Machine-learning estimates, not calculations

Q: What does estimated HSE06 give for substitutional Zn on the Si site in the first coordination shell of a single O interstitial in beta-Si3N4 (remark: shallow levels aren't counted)?
A: The ε(-2/-4) − E_V is 3.34 eV.

Q: What does estimated HSE06 give for the C_Si-Mn_i pair in 4H-SiC?
A: The neutral complex dissociation energy is 1.59 eV.

Q: What does ML-predicted HSE06 give for the 1NN complex of the O interstitial with I substituting for O in α-quartz SiO2 (space group P3221)?
A: The binding energy of the complex formed via I_O(+1) + O_i(0) → I_O–O_i(+1) is 2.3 eV.

Task: estimate the ML-HSE06 result for a single Hf atom replacing O paired with an extra H atom between lattice sites at nearest-neighbour distance in monoclinic HfO2 (remark: shallow levels aren't counted).
Answer: ε(-2/-3) above the valence band maximum 5.52 eV

Q: What does ML-estimated HSE06 give for the C_Ti-Cl_O complex in anatase TiO2?
A: The complex binding energy with E_F at mid-gap is 1.28 eV.

Q: What does ML-estimated r2SCAN give for Cd(C) diffusing via V(C) with charge 0 in C (space group Fd-3m) (diamond-cubic)?
A: The migration barrier is 8.9 eV.

Q: What does ML-estimated HSE06 give for the H_i defect and a single Ce vacancy on neighbouring sites in fluorite CeO2?
A: The binding energy for all-neutral constituents is 3.34 eV.

Q: What does ML-HSE06 give for Mo on Ga's site next to interstitial Li in beta-Ga2O3 (space group C2/m)?
A: The neutral-state association energy is 0.08 eV.

Q: What does ML-predicted HSE06 give for C on Al's site next to Ta on Al's site in α-Al2O3 (remark: shallow levels aren't counted)?
A: The transition level above valence band (+3/+1) is 3.82 eV.

Task: estimate the estimated HSE06 result for Ti on Mo's site next to W on Mo's site in bulk 2H-MoS2 (remark: shallow levels aren't counted).
Answer: thermodynamic charge transition level (0/-1) from the valence band 0.15 eV

Q: What does ML-HSE06 give for the C_Si-Ti_Si pair in hafnon, HfSiO4?
A: The equilibrium binding energy at the valence band's top is 0.11 eV.

Q: What does surrogate HSE06 give for a nearest-neighbor pair of Ta replacing a B atom and a C_B substitution in zinc-blende BAs (remark: shallow levels aren't counted)?
A: The transition level above valence band (0/-1) is 1.64 eV.

Task: estimate the ML-predicted HSE06 result for As on Ga's site next to Sc on Ga's site in wurtzite GaN (space group P63mc).
Answer: binding energy (positive if they attract) (As_Ga(0) + Sc_Ga(0) → As_Ga–Sc_Ga(0)) 0.25 eV

Q: What does estimated HSE06 give for Sr substituting for Zr with the Ta_Zr substitutional defect as its nearest neighbour in monoclinic ZrO2?
A: The neutral binding energy is 3.42 eV.

Q: What does ML-estimated HSE06 give for Au on Si's site next to interstitial Cu in diamond cubic Si (remark: shallow levels aren't counted)?
A: The ε(0/-1) − E_V is 0.74 eV.

Q: What does surrogate r2SCAN give for C on the O site paired with a O vacancy [+2] in In2O3 (bixbyite)?
A: The activation energy for migration is 1.78 eV.

Q: What does surrogate HSE06 give for Hf interstitial with charge +4 in zircon, ZrSiO4?
A: The long-range migration barrier is 1.18 eV.

Task: estimate the ML-estimated r2SCAN result for Fe(Mg) diffusing via V(Mg) in the -1 charge state in rock-salt MgO.
Answer: hopping barrier for long-range diffusion 2.33 eV

Task: estimate the ML-estimated HSE06 result for Ag on B's site next to Si on B's site in cubic BN.
Answer: binding energy evaluated at the conduction band's bottom 1.3 eV

Task: estimate the ML-HSE06 result for the N monovacancy in the first coordination shell of the Sn_Si substitutional defect in sinoite (Si2N2O).
Answer: association energy for Sn_Si(-1) + v_N(-1) → Sn_Si–v_N(-2) 2.16 eV

Task: estimate the ML-HSE06 result for the Si_i defect and B occupying one Ge site on neighbouring sites in SiGe, ordered as zinc blende (the real alloy is random).
Answer: binding energy associated with B_Ge(-1) + Si_i(+2) → B_Ge–Si_i(+1) 1.28 eV

Task: estimate the surrogate HSE06 result for the +3 state of Pd on interstitial sites in Y3Al5O12 (space group Ia-3d) (garnet).
Answer: diffusion barrier 1.13 eV

Q: What does estimated HSE06 give for Mg on Sn's site next to Mg on Sn's site in rutile SnO2 (remark: shallow levels aren't counted)?
A: The (-1/-2) level measured from the valence band maximum is 1.59 eV.

Task: estimate the ML-HSE06 result for the nearest-neighbour configuration of I occupying one O site and the Sr_Zr substitutional defect in HfZrO4 (space group Pc) (an ordered alloy) (remark: shallow levels aren't counted).
Answer: location of ε(+1/-1) above the valence band edge 1.57 eV

Task: estimate the surrogate HSE06 result for Y occupying one Ga site with substitutional Y on the Ga site as its nearest neighbour in zinc-blende GaP.
Answer: binding energy of the pair in charge state 0 -0.11 eV

Task: estimate the ML-estimated r2SCAN result for vacancy-mediated gallium diffusion in Ge (space group Fd-3m) (diamond-cubic, on Ge's site, paired with a vacancy of Ge, charge +1).
Answer: long-range migration barrier 1.24 eV

Task: estimate the ML-HSE06 result for an interstitial Cu atom adjacent to the Ti_Ge substitutional defect in rutile GeO2 (space group P42/mnm).
Answer: binding energy of the neutral pair 0.27 eV

Q: What does ML-HSE06 give for substitutional chlorine on the phosphorus sublattice next to a gallium atom occupying a phosphorus site in cubic InP (space group F-43m)?
A: The binding energy (positive if they attract) (Cl_P(+2) + Ga_P(-2) → Cl_P–Ga_P(0)) is 1.22 eV.